| Formula | Theory | Remark | Work of separation [J/m²] |
|---|---|---|---|
| defect chalcopyrite ZnIn$_2$Se$_4$(100)/orthorhombic LaFeO$_3$(100) interface | ML-r2SCAN+rVV10 | this method failed a lab check | 0.63 |